Estimates for ideal, clean interfaces

Pm-3m ScRh3(111) with a P6_3/mmc Ti2AlC(0001) overlayer; surrogate r2SCAN+rVV10; ideal work of separation 4.86 J/m^2
Fd-3m Ge(110) on Pm-3m TlBr(100); surrogate r2SCAN+rVV10; ideal work of separation 0.3 J/m^2
Cmcm ZrSi2(001) with a Pnma Ni2Si(001) overlayer; surrogate r2SCAN+rVV10; ideal work of separation 3.76 J/m^2
R3m GeTe(11-20) with an I4/mcm CoSn2(101) overlayer; surrogate r2SCAN+rVV10 (remark: this method failed a lab check: work of separation); ideal work of separation 0.7 J/m^2
P-3m1 CaCd2As2(10-11) with a Fm-3m PtSn2(111) overlayer; surrogate r2SCAN+rVV10 (remark: this method failed a lab check: work of separation); ideal work of separation 0.77 J/m^2
Fm-3m Al(100) with a Cmcm CrB(010) overlayer; surrogate r2SCAN+rVV10; ideal work of separation 5.08 J/m^2
Pnma BaCl2(001) with a Fm-3m PrH2(111) overlayer; surrogate r2SCAN+rVV10 (remark: this method failed a lab check: work of separation); ideal work of separation 0.41 J/m^2
P4/nmm SrHBr(001) with a P6_3/mmc MgMoN2(10-12) overlayer; surrogate r2SCAN+rVV10; ideal work of separation 0.56 J/m^2
R-3m KHoS2(0001) with a Cmcm NaAlF4(010) overlayer; surrogate r2SCAN+rVV10; ideal work of separation 0.47 J/m^2
AgMg(110)/B-type pentoxide-structured Nb2O5(100); surrogate r2SCAN+rVV10 (remark: this method failed a lab check: a work of adhesion's change between two substrates); ideal work of separation 1.35 J/m^2
R-3m NaErS2(10-14) with a P6_3/mmc MnSb(10-10) overlayer; surrogate r2SCAN+rVV10 (remark: this method failed a lab check: work of separation); ideal work of separation 0.45 J/m^2
Pd(111)/TaN(10−11) (ε-TaN type); surrogate r2SCAN+rVV10 (remark: this method has passed no lab check, and failed one on pairs that react); ideal work of separation 3.58 J/m^2
Fd-3m NdMg2(111) with a Pnma CoB(001) overlayer; surrogate r2SCAN+rVV10; ideal work of separation 3.52 J/m^2
P4/nmm AcOCl(001) with an I4/mcm Mo5Si3(100) overlayer; surrogate r2SCAN+rVV10 (remark: this method failed a lab check: work of separation); ideal work of separation 0.76 J/m^2
I-42d ZnCN2(110) with a Fm-3m Pt(111) overlayer; surrogate r2SCAN+rVV10 (remark: this method failed a lab check: work of separation); ideal work of separation 0.98 J/m^2
P-6m2 MoP(10-11) with a Pnma ZrGe(110) overlayer; surrogate r2SCAN+rVV10; ideal work of separation 2.86 J/m^2
P-421m BaTe3(100) on P-3c1 Mg4Nb2O9(0001); surrogate r2SCAN+rVV10; ideal work of separation 0.35 J/m^2
R-3m NaYS2(10-14) on Fd-3m C(100); surrogate r2SCAN+rVV10; ideal work of separation 0.76 J/m^2
Pm-3m YPt3(100) on Pnma LaYO3(100); surrogate r2SCAN+rVV10 (remark: this method failed a lab check: work of separation); ideal work of separation 1.69 J/m^2
P6_3/mmc MoTe2(0001) with a P6/mmm VB2(10-11) overlayer; surrogate r2SCAN+rVV10 (remark: this method failed a lab check: work of separation); ideal work of separation 0.51 J/m^2
Fd-3m Ti2C(100) with a P-3m1 Ag2F(01-11) overlayer; surrogate r2SCAN+rVV10; ideal work of separation 2.75 J/m^2
I4/m Ti4O5(100) with a P6_3/mcm Y5Si3(10-10) overlayer; surrogate r2SCAN+rVV10; ideal work of separation 2.38 J/m^2
Ce(001)/wolframite-structured InTaO4(−111); surrogate r2SCAN+rVV10 (remark: this method failed a lab check: a work of adhesion's change between two substrates); ideal work of separation 2.87 J/m^2
Pm-3n W(111) with a Pm-3m Sc3InN(111) overlayer; surrogate r2SCAN+rVV10; ideal work of separation 4.07 J/m^2
Pm-3m ScAl3(111) with a Pm-3n V3Sn(100) overlayer; surrogate r2SCAN+rVV10; ideal work of separation 2.84 J/m^2
Pm-3m YZn(110) with a Pm-3n Mo3Ga(100) overlayer; surrogate r2SCAN+rVV10; ideal work of separation 3.3 J/m^2
R-3m NaYS2(0001) with a Cmcm HfTe5(010) overlayer; surrogate r2SCAN+rVV10 (remark: this method failed a lab check: work of separation); ideal work of separation 0.32 J/m^2
P42/mnm Bi2MgO6(110) on Fm-3m K2SnCl6(110); surrogate r2SCAN+rVV10; ideal work of separation 0.39 J/m^2
Pbam Y4C5(110) with a P4/mmm CoPt(100) overlayer; surrogate r2SCAN+rVV10; ideal work of separation 3.2 J/m^2
Fm-3m VN(100) with a Pbam Ru5Si3(010) overlayer; surrogate r2SCAN+rVV10; ideal work of separation 2.23 J/m^2
I-42d ZnSnSb2(110) with a Fm-3m Pb(100) overlayer; surrogate r2SCAN+rVV10 (remark: this method failed a lab check: work of separation); ideal work of separation 0.73 J/m^2
F-43m AlAs(110) with a Fddd Ag2SeO4(011) overlayer; surrogate r2SCAN+rVV10; ideal work of separation 1.72 J/m^2